Estimated by a model fitted to DFT

* hafnon (hafnium silicate), Vac_{Si}–Re_{Hf} center: ML-predicted HSE06 (remark: shallow levels aren't counted) (+3/+2) triple donor level below the conduction band 6.6 eV
* gallium phosphide (GaP), Na_{i}–Si_{Ga} center: estimated HSE06 (remark: shallow levels aren't counted) (+2/0) transition level above the valence band 2.08 eV